{"formula": "Ga0.8125Al0.1875P/In0.25Ga0.75As0.3125P0.6875 interface, coherently strained to (001)-oriented In0.25Ga0.75P", "xc": "ML-HSE06 with spin–orbit coupling", "remark": "this method failed a lab check", "E_c(In0.25Ga0.75As0.3125P0.6875) - E_c(Al0.1875Ga0.8125P) [eV]": 0.17}
{"formula": "BeCl2", "sg": "Ibam", "case": "fluorine incorporated on the chlorine sublattice", "xc": "ML-DD-RSH-CAM", "remark": "further charges may be stable", "ε(+1/0) − E_v [eV]": 2.49}
{"formula": "amorphous La43Zr33Si24 oxide", "xc": "ML-DFT (r2SCAN)", "remark": "a learned potential made the glass", "static relative permittivity": 19.1}
{"formula": "Ta2Si2N5", "sg": "P6_3/mmc", "xc": "ML-DFT (r2SCAN)", "intraband plasma frequency [eV]": 2.75}
{"formula": "Y3Mo–a-Al2O3 interface, interfacial oxygen 7 nm⁻²", "xc": "ML-DFT (r2SCAN)", "remark": "a learned potential made the glass; this method failed a lab check", "effective metal work function [eV]": 3.13}
{"formula": "MnCo2GaInSi", "sg": "P4/nmm", "xc": "ML-DFT (r2SCAN)", "predicted E_gap [eV]": 0.00}
{"formula": "amorphous 48.1B2O3·29.6BaO·22.2SiO2", "xc": "ML-r²SCAN+rVV10", "remark": "a learned potential made the glass", "mass density ρ_m [g/cc]": 3.11}
{"formula": "amorphous 87Nb2O5·13Y2O3", "xc": "ML-r²SCAN with HSE06's shift", "remark": "a learned potential made the glass; this method failed a lab check", "predicted E_g (Tauc) [eV]": 4.22}
{"formula": "Bi2Sn(BO3)2F2", "sg": "I4_1/amd", "case": "chlorine incorporated on the oxygen sublattice", "xc": "ML-DD-RSH-CAM", "remark": "further charges may be stable", "ε(+1/0) − E_v [eV]": 3.62}
{"formula": "P63mc AlN(11-20) on R-3m KSmS2(10-14)", "xc": "ML-r²SCAN+rVV10 with HSE06 band edges", "remark": "4f levels left out", "E_v(AlN) - E_v(KSmS2) [eV]": -0.53}
{"formula": "Ga35AlN36(10-10) surface", "sg": "P3m1", "xc": "an ML model of the study of adsorption in HSE06+D4 (starting from r²SCAN's structures)", "E_ads(H) from HSE06+D4 [eV]": -0.80}
{"formula": "SrSnGe4Te5S", "sg": "P-1", "case": "antisite tellurium on the tin sublattice", "xc": "ML-r²SCAN with HSE06 band edges", "remark": "further charges may be stable", "acceptor ionization energy (0/−1) [eV]": 0.47}
{"formula": "GaAl2As3", "sg": "Cc", "xc": "ML-r²SCAN+rVV10", "α_V/3 at room temperature [×10⁻⁶ K⁻¹]": 4.8}
{"formula": "Be2Al9B7O26(101) surface", "sg": "Pm", "case": "from the bulk band edges", "xc": "ML-hybrid DFT (HSE06)", "E_vac − E_VBM [eV]": 9.04}
{"formula": "KSrVO4", "sg": "P2_12_12_1", "case": "hafnium incorporated on the vanadium sublattice", "xc": "ML-hybrid DFT (HSE06)", "remark": "further charges may be stable", "acceptor ionization energy (0/−1) [eV]": 1.60}
{"formula": "KNa3Ta4Si8O28", "sg": "P1", "xc": "ML-DFT (r2SCAN)", "electron effective mass [m0]": 5.5}
{"formula": "barite-type RaSO4(100) surface", "case": "from the bulk band edges", "xc": "ML-hybrid DFT (HSE06)", "E_vac − E_VBM [eV]": 6.66}
{"formula": "Be2VBRu2Rh(110) surface", "sg": "P-4m2", "xc": "ML-DFT (r2SCAN)", "WF [eV]": 4.62}
{"formula": "RbAcS2", "sg": "I41/amd", "xc": "ML-r²SCAN+rVV10", "ΔH_f [eV/atom]": -2.17}
{"formula": "Dy2Zn17", "sg": "R-3m", "xc": "ML-DFT (r2SCAN)", "bulk modulus B [GPa]": 97}
{"formula": "crystalline CdNb on amorphous Al2O3 with 2 O/nm² between them", "xc": "ML-DFT (r2SCAN)", "remark": "a learned potential made the glass; this method failed a lab check", "effective metal work function [eV]": 4.05}
{"formula": "ThMgAu2Al", "sg": "R-3m", "xc": "ML-DFT (r2SCAN)", "bulk modulus B [GPa]": 103}
{"formula": "amorphous SiO2/HfO2 with an oxide layer of 75% Zr and 25% V", "xc": "ML-DFT (r2SCAN)", "remark": "a learned potential made the glass; this method failed a lab check; the HfO2 is largely crystalline", "ΔV_T [V]": -0.144}
{"formula": "P-4m2 InGaSb2(100) [zincblende (110)]/R-3m RbSmO2(10-11) junction", "xc": "ML-r²SCAN+rVV10", "remark": "this method failed a lab check", "work of separation [J/m2]": 0.55}